crystalline Os3Ti on amorphous HfO2 by ML-DFT-r2SCAN (remark: a learned potential made the glass; this method failed a lab check) -> effective gate work function φm,eff 4.35 eV
rhombohedral CsPrTe2(10-14) slab (space group R-3m, no. 166) by ML-DFT-r2SCAN -> O adsorption energy (r2SCAN) 0.81 eV
olivine Mg2GeO4 by ML-r²SCAN, quasi-harmonic to first order -> direction-averaged linear expansion coefficient αL(300 K) computed with the r2SCAN functional 9.8 ×10⁻⁶ K⁻¹
Zr3GeO8(101) [I-42m] with a MgNb2O6(100) [Pbcn] overlayer, fit 2 by ML-r²SCAN+rVV10 (remark: this method failed a lab check) -> interface separation energy 2.39 J/m2
TiCu2Al on 4H-SiC(0001) by ML-DFT-r2SCAN -> interfacial energy σ 1.96 J/m2
ZrB2(11-20) [P6/mmm] deposited on ZnSe(110) [F-43m] by ML-r²SCAN+rVV10 with HSE06 band edges (remark: this method failed a lab check) -> n-type SBH 0.68 eV
AcScSe3 (space group C2/m) by ML-DFT-HSE06 -> predicted VBM–CBM gap 1.44 eV
Zn3In8Al (space group I4/mmm), (103) surface by ML-DFT-r2SCAN -> surface energy σ 0.52 J/m2
monoclinic Mo2SnS3 (space group Cc, no. 9) by ML-DFT-r2SCAN -> mean linear CTE at 300 K 9.7 ×10⁻⁶ K⁻¹
monoclinic K2Mn2US6(10-1) slab (space group C2/m, no. 12) by an ML model of the study of adsorption in HSE06 (starting from r²SCAN's structures) -> HSE06 adsorption energy of H -0.02 eV
MgRu2Sb (space group Fm-3m), (111) surface by ML-DFT-PBEsol -> surface energy σ 2.13 J/m2
hexagonal CdTcO3 (space group P6_3/mmc, no. 194) by ML-DFT-r2SCAN -> K0 188 GPa